Estimated by a model fitted to DFT

orthorhombic As2SO6 (001)/monoclinic Ta2O5 (100) interface
functional: surrogate r2SCAN+rVV10
work of separation W_sep: 0.7 J m⁻²

cubic PdCu3 (111)/fcc Au (111) interface
functional: surrogate r2SCAN+rVV10
work of separation W_sep: 2.8 J m⁻²

hexagonal Zr (10-10)/orthorhombic Ca2SiO4 (110) interface
functional: surrogate r2SCAN+rVV10
remark: this method failed a lab check: work of separation
work of separation W_sep: 1.1 J m⁻²

MAX-phase V2GaC (0001)/cubic LaSn3 (111) interface
functional: surrogate r2SCAN+rVV10
work of separation W_sep: 3.2 J m⁻²

fcc Au (110)/β-TeO3 (01-12) interface
functional: surrogate r2SCAN+rVV10
remark: this method failed a lab check: work of separation
work of separation W_sep: 1.8 J m⁻²

Y2SiO5 (001) with a Cu (111) overlayer
functional: surrogate r2SCAN+rVV10
remark: this method failed a lab check: a work of adhesion's change between two substrates
work of separation W_sep: 0.9 J m⁻²

P63/mmc Zr(10-11) on Cccm SrGa2Te4(110)
functional: surrogate r2SCAN+rVV10
remark: this method failed a lab check: work of separation
work of separation W_sep: 2.5 J m⁻²

tetragonal BaZrN2 (001)/rhombohedral CuAlO2 (01-12) interface
functional: surrogate r2SCAN+rVV10
work of separation W_sep: 0.8 J m⁻²

hexagonal Ru2B3 (10-10)/2H-AgAlO2 (10-10) interface
functional: surrogate r2SCAN+rVV10
remark: this method failed a lab check: work of separation
work of separation W_sep: 2.6 J m⁻²

α-W (110)/orthorhombic Pd7Se4 (110) interface
functional: surrogate r2SCAN+rVV10
work of separation W_sep: 3.8 J m⁻²

hexagonal SrAg5 (10-10)/trigonal Ni2In3 (0001) interface
functional: surrogate r2SCAN+rVV10
work of separation W_sep: 1.9 J m⁻²

rhombohedral Ti5Al2C3 (0001)/hexagonal Hf5Ge3 (10-10) interface
functional: surrogate r2SCAN+rVV10
work of separation W_sep: 4.1 J m⁻²